- CsTaS3 (space group Pnma): ML-r2SCAN+rVV10 arithmetic mean of the phonon frequencies 182 cm^-1
- La3Ge2 (space group R-3): ML-r2SCAN lowest plasmon energy ħω_pl 12.3 eV
- GdCoV2O8 (space group P-1): ML-r2SCAN shifted to the HSE06 gap Abbe value 16.9
- Fe4Au3 (space group Immm): ML-r2SCAN 12 component of the elastic stiffness tensor in Voigt notation 146 GPa